Predictions of a model fitted to DFT for possibly hypothetical materials (not first-principles results)

Crystal  Space group  Method  Remark  Result
interface of LaInO<sub>3</sub> with BaZr<sub>0.5</sub>Sn<sub>0.5</sub>O<sub>3</sub>, (001) orientation, at the in-plane lattice constant of Sr<sub>0.5</sub>Pb<sub>0.5</sub>HfO<sub>3</sub>  -  an ML model of a dielectric-dependent hybrid+SOC  this method failed a lab check  conduction band step from the first layer to the second layer 1.20 eV
(11-2) monoclinic PdCr<sub>2</sub>InK<sub>2</sub>Se<sub>8</sub> surface  C2, No. 5  ML-DFT-r2SCAN  -  r2SCAN-calculated hydrogen adsorption energy ΔE_H -0.30 eV